Estimates for ideal, clean interfaces

ML-r2SCAN+rVV10 predicts that gold(100) with a ZrRh3(111) overlayer has a W_sep of 3.4 J m⁻².
ML-r2SCAN+rVV10 predicts that thorium diselenide (100) with a molybdenum disilicide (001) overlayer (remark: this method failed a lab check: work of separation) has a W_sep of 0.9 J m⁻².
ML-r2SCAN+rVV10 predicts that potassium manganese fluoride (100) with a CZTSe(001) overlayer has a W_sep of 0.9 J m⁻².
ML-r2SCAN+rVV10 predicts that MgAg(111) with an YPd3(110) overlayer has a W_sep of 3.3 J m⁻².
ML-r2SCAN+rVV10 gives indium(110) with a dicobalt silicide (100) overlayer a W_sep of 3 J m⁻².
ML-r2SCAN+rVV10 predicts that TbMg(100) with an erbium antimonide (100) overlayer has a W_sep of 1.9 J m⁻².
ML-r2SCAN+rVV10 gives rhombohedral molybdenum disulfide (0001) with a barium orthoplumbate (110) overlayer a W_sep of 0.4 J m⁻².
ML-r2SCAN+rVV10 predicts that Im-3m Li(100) on Fm-3m SrF2(111) (remark: this method failed a lab check: work of separation) has a W_sep of 0.6 J m⁻².